Machine-learning estimates, not calculations

rutile GeO2 in P4_2/mnm, No. 136, Zr_Ge-Ca_Ge associate / estimated HSE06 (remark: shallow levels aren't counted) / (+/2+) charge transition level below the CBM: 3.71 eV
rock-salt MgO, H_i-C_i associate / surrogate HSE06 (remark: shallow levels aren't counted) / (2+/3+) charge transition level below the CBM: 4.55 eV